formula, space group, system, theory, remark, (0/−1) level relative to the valence band maximum [eV]
Na2P3, C2/m, C_P, ML-r2SCAN with HSE06 band edges, further charges may be stable, 0.80
BaAgPO4, P2_1/c, O_i, ML-r2SCAN with HSE06 band edges, further charges may be stable, 1.86
TiZrO4, P21, Zr vacancy, ML-r2SCAN with HSE06 band edges, further charges may be stable, 1.40
Hf2N2S, P-3m1, As_S, ML-r2SCAN with HSE06 band edges, further charges may be stable, 0.42